Crystal  Space group  Case  Method  Remark  Result
MgNiS2O8  P-1  (010) surface, from the bulk band edges  ML-r²SCAN+U  -  IP 8.42 eV
Y0.5Bi0.5LuO3/PbSnO3 on BaSn0.5Ti0.5O3(001)  -  -  an ML model of a dielectric-dependent hybrid + spin-orbit coupling  this method failed a lab check  ΔEc (PbSnO3 relative to Y0.5Bi0.5LuO3) -1.64 eV
interface between largely disordered Al3Nb and amorphous Al2O3, with 2 interfacial O atoms per nm²  -  -  ML-r2SCAN meta-GGA  a learned potential made the glass  ideal work of separation with unrelaxed surfaces 1.99 J/m²
NaSi2N3  Cmc21  V on Na's site  ML-HSE06 hybrid DFT  further charges may be stable  (0/-) level relative to the valence band maximum 4.42 eV